Estimates, from a fitted model

For each compound: ML-estimated electron effective mass [m_e]; ML-estimated Debye temperature [kelvins]
Ce<sub>0.02</sub>Cd<sub>1.15</sub>In<sub>1.68</sub>Sn<sub>0.15</sub>O<sub>4</sub> (Fd-3m) is 0.23, 350
barium holmium indium phosphide Ba<sub>3</sub>Ho<sub>2</sub>In<sub>2</sub>P<sub>6</sub> is 0.41, 260
Cd<sub>3.8</sub>Zn<sub>0.2</sub>Te<sub>3</sub>Se is 0.10, 170
beryllium zinc sulfide Be<sub>2</sub>Zn<sub>5</sub>S<sub>7</sub> is 0.26, 400
SbSeCl (P6<sub>3</sub>mc) is 0.43, 170
MgGeAs2 is 0.10, 300
Al2Fe2.93Co0.07Si3 is 2.7, 640
Cd<sub>1.15</sub>In<sub>1.7</sub>Sn<sub>0.144</sub>Pt<sub>0.006</sub>O<sub>4</sub> is 0.22, 360